Estimates, from a fitted model

For each compound: ML-estimated band-gap energy [eV]; ML-estimated shear modulus G [GPa]
Cs2AgBi0.38Sb0.62Br6 2.14 9
GdMg2H7Pt 1.84 44
SnTl8Se15S6P6 1.83 9
Ba0.9Mn0.1Te2 0.87 17
NaSm0.01Eu0.99O3 2.48 34
Cu2.4Ni0.6N 0.94 48
Al3LaO6 6.49 80
NiTa2O5.85N0.095I0.005 3.56 90